Machine-learning estimates (not calculations):

Calculations on WSi2(101) [I4/mmm] on PbCl2(001) [Pnma], coincidence cell 3 with ML-r²SCAN+rVV10 with HSE06 band edges (remark: this method failed a lab check) yield a φ_Bn of 1.3 eV.

With ML-r²SCAN+rVV10 with HSE06 band edges, we obtain for WN(10-10) [P-6m2] on Sr3Ta2O8(0001) [R-3m] (remark: this method failed a lab check) a φ_Bn of 3.9 eV.

With ML-r²SCAN+rVV10 with HSE06 band edges, we obtain for Y2C(0001) [R-3m] on BeSe(100) [F-43m], coincidence cell 3 (remark: this method failed a lab check) a φ_Bn of 1.0 eV.

Calculations on MgAu(100) [Pm-3m] on OsAs2(101) [Pnnm] with ML-r²SCAN+rVV10 with HSE06 band edges (remark: this method failed a lab check) yield a φ_Bn of 0.8 eV.